Rough figures, taken from calculations and perturbed at random

- zinc-blende CdTe, interstitial tungsten diffusion, singly positive, unpaired electrons: 3: approximate r2SCAN meta-GGA (remark: The search reached its limit of time before it had tried every likely hop, so a lower path is likelier than usual; If the spin changes on the way, to 5 unpaired electrons, the barrier in r2SCAN could be as low as 0.75 eV) migration barrier (in all three dimensions) 0.67 eV